Estimated by a model fitted to DFT

We ran surrogate r2SCAN+rVV10 on FeSi-structured RhSi(001) covered by NiAl(110) (remark: this method has passed no lab check, and failed one on pairs that react) and found that its work of separation is 2.98 J/m2.

We ran surrogate r2SCAN+rVV10 on CdTe(100) [F-43m]/NdOBr(001) [P4/nmm] and found that its work of separation is 0.19 J/m2.

We ran surrogate r2SCAN+rVV10 on Fm-3m Ag(111) on R-3c AlF3(10-14) (remark: this method failed a lab check: work of separation) and found that its work of separation is 0.32 J/m2.

When Fm-3m DyH2(111) on Fm-3m Ir(111) is calculated with surrogate r2SCAN+rVV10, the work of separation is 3.57 J/m2.

We ran surrogate r2SCAN+rVV10 on Pm-3n Nb3Sn(111) on I4/mmm TiAl3(101) and found that its work of separation is 3.54 J/m2.

When Cmm2 V2MoO8(010) on Fm-3m ZrO2(110) is calculated with surrogate r2SCAN+rVV10, the work of separation is 1.41 J/m2.

We ran surrogate r2SCAN+rVV10 on NdMg2(110) [Fd-3m]/CsBr(110) [Pm-3m] (remark: this method failed a lab check: work of separation) and found that its work of separation is 0.48 J/m2.

When RbCaF3(110) [Pm-3m]/AlSb(100) [F-43m] is calculated with surrogate r2SCAN+rVV10, the work of separation is 0.72 J/m2.

We ran surrogate r2SCAN+rVV10 on GaN(100) [F-43m]/BeO2H2(001) [P212121] and found that its work of separation is 4.2 J/m2.

When Cu(111) [Fm-3m]/RbO(011) [Immm] is calculated with surrogate r2SCAN+rVV10 (remark: this method failed a lab check: work of separation), the work of separation is 0.52 J/m2.

We ran surrogate r2SCAN+rVV10 on AlAs(100) [F-43m]/Ag2ZnSnS4(001) [I-42m] and found that its work of separation is 1.87 J/m2.

When YGe(001) [Cmcm]/CuInS2(101) [I-42d] is calculated with surrogate r2SCAN+rVV10 (remark: this method failed a lab check: work of separation), the work of separation is 1.46 J/m2.

We ran surrogate r2SCAN+rVV10 on zircon-structured YVO4(100) covered by CuAu(101) (remark: this method failed a lab check: a work of adhesion's change between two substrates) and found that its work of separation is 0.68 J/m2.

We ran surrogate r2SCAN+rVV10 on Fm-3m PtIn2(111) on R-3m RbDyO2(0001) (remark: this method failed a lab check: work of separation) and found that its work of separation is 0.37 J/m2.

We ran surrogate r2SCAN+rVV10 on NiMnSb(111) [F-43m]/CdSe(0001)A [P63mc] (remark: this method failed a lab check: work of separation) and found that its work of separation is 1.48 J/m2.

When WC(11-20) [P-6m2]/SnTe(111) [Fm-3m] is calculated with surrogate r2SCAN+rVV10 (remark: this method failed a lab check: work of separation), the work of separation is 1.65 J/m2.